Estimates, from a fitted model

Table. ML-estimated ε_0.
AgRu0.66Cr0.34O3 13.9
NiCr2BaSeS4 17.2
MnBr2O6 7.3
B0.3Al0.7As 11.0
Sr0.9Ti0.95Cu0.1O3 178
ScGd2F9 8.8
MgAs2 13.3
SeBr2 6.0